Output of a DFT surrogate for known or invented materials (not simulated directly).

Calculations on WIr<sub>3</sub> on 6H-SiC(0001) with ML-r²SCAN with HSE06 band edges (remark: this method failed a lab check) yield an n-SBH of 1.79 eV.

With ML-r²SCAN with HSE06 band edges, we obtain for WNi<sub>4</sub> on AlGaN<sub>2</sub>(000-1) (remark: this method failed a lab check) an n-SBH of 2.31 eV.